Approximate values: calculated results with some random noise added.

Going by approximate DFT-r2SCAN, the activation energy of diffusion for vacancy-mediated palladium diffusion on the molybdenum sublattice in molybdenum should be 4.01 eV.
For crystalline NbTaC2 on a ZrO2 substrate (remark: a learned potential made the glass), the unrelaxed work of separation at the approximate DFT-r2SCAN level of theory is about 1.31 J/m².
The solute-vacancy binding energy (positive if they attract) obtained with approximate DFT-r2SCAN for Mg migration by the vacancy mechanism in Au (Fm-3m, fcc, on Au's site, paired with a vacancy of Au) is 0.07 eV.
For a system consisting of a 4H-SiC channel with a Si0.8Ge0.2O1.71N0.19 dielectric (remark: a learned potential made the glass; this method failed a lab check: barrier for electrons), the approximate r²SCAN with hybrid band edges electron barrier is about 2.09 eV.
The entry for Mn substituting for Ga or In at the In0.5Ga0.5P/GaAs(001) interface (incorporated dose: 1.56x10^14 at/cm2) records the approximate DFT-HSE06 segregation energy (from the interior of In0.5Ga0.5P) as -0.16 eV.
System: the vacancy–oxygen complex (V_Si–O_i) in β-trisilicon tetranitride (remark: v_Si–O_i(0) can rearrange into a lower defect; v_Si–O_i(-1) can rearrange into a lower defect; v_Si–O_i can rearrange into a lower defect); functional: approximate DFT-HSE06; transition level above valence band (0/-1): 1.56 eV.
According to approximate r²SCAN with hybrid band edges, the hole barrier for amorphous B0.9Si0.1O1.55 on 4H-SiC (remark: a learned potential made the glass) equals 3.46 eV.
For an iron-on-gallium substitution (Fe_Ga) in β-gallium sesquioxide, the transition level above valence band (+1/0) at the approximate DFT-HSE06 level of theory is 0.77 eV.
